Machine-learning estimates, not calculations

{"formula": "β-Ga2O3", "sg": "C2/m, #12", "case": "Mn_i–Li_i", "xc": "ML-estimated HSE06", "pairing energy for Li_i^• + Mn_i^• ⇌ (Li_i-Mn_i)^•• (energy cost of separating the pair) [eV]": -0.17}
{"formula": "monoclinic indium gallium zinc oxide InGaZnO4", "sg": "P2/m, #10", "case": "Re_Zn–Al_Ga, compositionally ordered alloy", "xc": "ML-predicted HSE06", "pairing energy for Al_Ga^× + Re_Zn^••• ⇌ (Al_Ga-Re_Zn)^••• (energy cost of separating the pair) [eV]": -0.02}
{"formula": "α-quartz SiO2", "sg": "P3_221, #154", "case": "Li_i–Zn_Si", "xc": "ML-estimated HSE06", "pairing energy for Zn_Si′′ + Li_i^• ⇌ (Zn_Si-Li_i)′ (energy cost of separating the pair) [eV]": 2.82}
{"formula": "monoclinic ZrO2", "sg": "P21/c", "case": "Cd on Zr's site next to Si on Zr's site", "xc": "ML-predicted HSE06", "pairing energy for neutral defects (energy cost of separating the pair) [eV]": 0.96}
{"formula": "monoclinic HfO2", "sg": "P21/c", "case": "Ag on Hf's site next to N on O's site", "xc": "estimated HSE06", "pairing energy for Ag_Hf^× + N_O^•••• ⇌ (Ag_Hf-N_O)^•••• (energy cost of separating the pair) [eV]": 2.88}
{"formula": "diamond-cubic Ge", "sg": "Fd-3m, #227", "case": "N_Ge–Cd_Ge", "xc": "estimated HSE06", "pairing energy for EF at midgap (energy cost of separating the pair) [eV]": 1.61}
{"formula": "4H-SiC", "sg": "P6_3mc, #186", "case": "O_i–Se_C", "xc": "surrogate HSE06", "pairing energy for Se_C^•• + O_i′′ ⇌ (Se_C-O_i)^× (energy cost of separating the pair) [eV]": 2.11}
{"formula": "wurtzite ZnO", "sg": "P6_3mc, #186", "case": "V_Zn–P_O", "xc": "ML-estimated HSE06", "pairing energy for P_O^••• + V_Zn^× ⇌ (P_O-V_Zn)^••• (energy cost of separating the pair) [eV]": 6}
{"formula": "h-BN", "sg": "P6_3/mmc, #194", "case": "Cu_i–Se_N", "xc": "ML-estimated HSE06", "pairing energy for EF at midgap (energy cost of separating the pair) [eV]": -0.82}
{"formula": "c-Si", "case": "V_Si–Ge_Si", "xc": "estimated HSE06", "pairing energy for Ge_Si^× + V_Si^× ⇌ (Ge_Si-V_Si)^× (energy cost of separating the pair) [eV]": 0.43}
{"formula": "theta-Al2O3", "sg": "C2/m", "case": "Ag on Al's site next to Ca on Al's site", "xc": "estimated HSE06", "pairing energy for neutral defects (energy cost of separating the pair) [eV]": 0.68}
{"formula": "wurtzite AlN", "sg": "P63mc", "case": "Na on Al's site next to Zn on Al's site", "xc": "ML-predicted HSE06", "pairing energy for neutral defects (energy cost of separating the pair) [eV]": 0.52}